Estimates, from a fitted model

Each compound, then its ML-estimated Debye temperature [kelvins]
Cr5Ge3: 440
HoOs3B2: 350
CaRu4P12: 580
EuCoPt3: 220
Sr0.58Rh0.36Se1.98S0.02: 200
Rb3N: 100
Pr3Mg4H12Ru8Pb3: 300
SrMg2Bi2: 230
HfZn4N4: 450
TaTlBr4O (#5): 120
Gd3AgSnS7 (#173): 260
Mn0.6384Zr2.0216Rh5B2 (#127): 370
BaLa2Sb2: 190
RbZnIn2SbP2: 210
KHoGa: 190
MnPd2.7Ni0.3 (#139): 290
Be3As2: 500
Hf2.2Ni2Sn0.8: 310
LuFe6Sn6: 330
Fe0.91Ir0.09Si2: 690
TiH6C2O: 370
Lu3Ru: 190
Nb0.3Ta0.7Fe1.23Te3: 190
SrGd: 150
Sr3Bi4F3: 180
Cs3TlCl4: 130
La0.97Sm0.03FeAsO0.85: 310
Ca3HoAl9In3: 330
Mn0.2Al1.8: 490
LaSb12Sn4: 210
NdCaCuO4: 440
Y0.5Gd1.5Mg2Ag: 210